Estimated by a model fitted to DFT

{"compound": "VIr3(100) grown on Rh2O3(100)", "method": "ML-predicted r2SCAN+rVV10", "remark": "this method failed a lab check: work of separation", "work of separation [J/m2]": 4.33}
{"compound": "CoSi(001)/Pt3Sn(111) interface", "method": "ML-predicted r2SCAN+rVV10", "remark": "this method has passed no lab check, and failed one on pairs that react", "work of separation [J/m2]": 3.29}
{"compound": "PtAl(111) grown on Zr5Te6(10-10)", "method": "ML-predicted r2SCAN+rVV10", "work of separation [J/m2]": 2.22}
{"compound": "Fm-3m Ca(100) on Pnnm NiSb2(101)", "method": "ML-predicted r2SCAN+rVV10", "work of separation [J/m2]": 1.79}
{"compound": "Ti2GaN(0001) grown on Ni2Ge(001)", "method": "ML-predicted r2SCAN+rVV10", "work of separation [J/m2]": 5.01}
{"compound": "Fe(110) grown on Re(10-11)", "method": "ML-predicted r2SCAN+rVV10", "work of separation [J/m2]": 5.28}
{"compound": "Fm-3m YH2(111) on I4/mmm In(110)", "method": "ML-predicted r2SCAN+rVV10", "work of separation [J/m2]": 1.36}
{"compound": "PtCoO2(0001) grown on Rb2S(111)", "method": "ML-predicted r2SCAN+rVV10", "remark": "this method failed a lab check: work of separation", "work of separation [J/m2]": 1.18}
{"compound": "P63/mmc Nb4AlC3(0001) on R-3m RbTmO2(10-14)", "method": "ML-predicted r2SCAN+rVV10", "remark": "this method failed a lab check: work of separation", "work of separation [J/m2]": 1.42}
{"compound": "HfSi(110) grown on CaMg2N2(0001)", "method": "ML-predicted r2SCAN+rVV10", "remark": "this method failed a lab check: work of separation", "work of separation [J/m2]": 1.6}
{"compound": "SiGe(110) grown on InGaN2(100) [wurtzite (11-20)]", "method": "ML-predicted r2SCAN+rVV10", "work of separation [J/m2]": 2.1}
{"compound": "Ru(0001) grown on Sb(0001)", "method": "ML-predicted r2SCAN+rVV10", "work of separation [J/m2]": 1.93}
{"compound": "Nb2Se(100) grown on CrB(021)", "method": "ML-predicted r2SCAN+rVV10", "work of separation [J/m2]": 3.49}
{"compound": "bcc W(100) grown on TaB2(10-11)", "method": "ML-predicted r2SCAN+rVV10", "work of separation [J/m2]": 4.53}
{"compound": "P-31m BaSb2O6(11-20) on Amm2 BaTiO3(100)", "method": "ML-predicted r2SCAN+rVV10", "work of separation [J/m2]": 1.14}
{"compound": "Ti3Se4(10-10) grown on DyH2(111)", "method": "ML-predicted r2SCAN+rVV10", "work of separation [J/m2]": 1.42}
{"compound": "P42/m PdS(001) on P4/nmm CaHI(001)", "method": "ML-predicted r2SCAN+rVV10", "work of separation [J/m2]": 0.33}
{"compound": "HoTl(110) grown on Zr3Ge(100)", "method": "ML-predicted r2SCAN+rVV10", "work of separation [J/m2]": 2.65}
{"compound": "Ca4P2O(001) grown on Sr4As2O(001)", "method": "ML-predicted r2SCAN+rVV10", "work of separation [J/m2]": 0.65}
{"compound": "Pm-3m SrHg(110) on Pm-3m YPd3(100)", "method": "ML-predicted r2SCAN+rVV10", "work of separation [J/m2]": 2.66}
{"compound": "HoS(100) grown on Ru(0001)", "method": "ML-predicted r2SCAN+rVV10", "work of separation [J/m2]": 2.51}
{"compound": "YbIn(100) grown on NdBO3(100)", "method": "ML-predicted r2SCAN+rVV10", "remark": "this method failed a lab check: work of separation", "work of separation [J/m2]": 1.56}
{"compound": "SrNb4O6(001) grown on InP(100)", "method": "ML-predicted r2SCAN+rVV10", "remark": "this method failed a lab check: work of separation", "work of separation [J/m2]": 1.34}
{"compound": "Fd-3m LaPt2(111) on P4mm BaTiO3(100)", "method": "ML-predicted r2SCAN+rVV10", "remark": "this method failed a lab check: work of separation", "work of separation [J/m2]": 2.68}
{"compound": "LaMg3(110) grown on Sr2ZnN2(001)", "method": "ML-predicted r2SCAN+rVV10", "remark": "this method failed a lab check: work of separation", "work of separation [J/m2]": 1.03}
{"compound": "AlGaN2(010) [wurtzite (10-10)] grown on Ba3Nb2O8(0001)", "method": "ML-predicted r2SCAN+rVV10", "work of separation [J/m2]": 1.38}
{"compound": "cubic La2O3(110) grown on RuAl2(111)", "method": "ML-predicted r2SCAN+rVV10", "work of separation [J/m2]": 1.77}
{"compound": "AlB2-type YSi2(10-10) grown on MoN(10-10)", "method": "ML-predicted r2SCAN+rVV10", "work of separation [J/m2]": 2.69}
{"compound": "Im-3m Ta(100) on Pm-3m KZnF3(100)", "method": "ML-predicted r2SCAN+rVV10", "remark": "this method failed a lab check: work of separation", "work of separation [J/m2]": 2.07}
{"compound": "bcc W(110) grown on Co2Si(101)", "method": "ML-predicted r2SCAN+rVV10", "work of separation [J/m2]": 5.49}
{"compound": "Ti6O(0001) grown on hexagonal Co(10-11)", "method": "ML-predicted r2SCAN+rVV10", "work of separation [J/m2]": 5.21}
{"compound": "Mo3Si(110) grown on NbP(001)", "method": "ML-predicted r2SCAN+rVV10", "work of separation [J/m2]": 4.59}